Surrogate-model predictions (not calculations)

[ML-DFT (r2SCAN)] Ca2 Co1 H6 [#225]: bulk modulus = 59 GPa
[ML-DFT (r2SCAN)] Re3 V1 Zr2 [#166]: bulk modulus = 243 GPa
[ML-DFT (r2SCAN)] Bi1 Cs1 O8 W2 [#15]: bulk modulus = 76 GPa
[ML-DFT (r2SCAN)] Cs1 P3 Ru3 S5 Sc1 [#2]: bulk modulus = 68 GPa
[ML-r²SCAN+U+rVV10] Ca1 F1 H1 O1 [#11]: bulk modulus = 60 GPa
[ML-r²SCAN+U+rVV10] As5 Hg1 Mg4 [#12]: bulk modulus = 55 GPa
[ML-DFT (r2SCAN)] Ga6Sn3Mo3W [P1]: bulk modulus = 131 GPa
[ML-DFT (r2SCAN)] BaSr2(O2)3 [C2]: bulk modulus = 73 GPa
[ML-DFT (r2SCAN)] Na7La35Sc3InAu32 [P-1]: bulk modulus = 50.5 GPa
[ML-DFT (r2SCAN)] Li2 S7 Sr1 V2 [#139]: bulk modulus = 38.6 GPa
[ML-r²SCAN+rVV10] Cl48 Cs8 K8 Np1 Pb15 [#1]: bulk modulus = 18.7 GPa
[ML-DFT (r2SCAN)] In2 O7 Po2 [#227]: bulk modulus = 167 GPa
[ML-DFT (r2SCAN)] Cr1 Ni2 Se6 [#2]: bulk modulus = 32.2 GPa
[ML-DFT (r2SCAN)] Hf1 O5 Ti1 Zn1 [#51]: bulk modulus = 160 GPa
[ML-DFT (r2SCAN)] Cu1 Pt1 S2 [#53]: bulk modulus = 110 GPa
[ML-DFT (r2SCAN)] Ga1 Ge1 N1 Sc4 [#63]: bulk modulus = 99 GPa
[ML-r²SCAN+rVV10] Be1 Cl3 K1 [#62]: bulk modulus = 17.3 GPa
[ML-r²SCAN+rVV10] K3SbSeS3 [R3c]: bulk modulus = 18.6 GPa
[ML-DFT (r2SCAN)] Mg2MnGa [P4/mmm]: bulk modulus = 57 GPa
[ML-r²SCAN+U] CrMo3(AlO3)4 [R32]: bulk modulus = 231 GPa
[ML-r²SCAN+rVV10] C2H4IN3 [#14]: bulk modulus = 13.1 GPa
[ML-DFT (r2SCAN)] Bi1 Hf1 Ti2 [#123]: bulk modulus = 104 GPa
[ML-DFT (r2SCAN)] Pt2 Sr1 Y1 [#38]: bulk modulus = 77 GPa
[ML-r²SCAN+U] Al2 Ga4 Mg9 O18 [#2]: bulk modulus = 175 GPa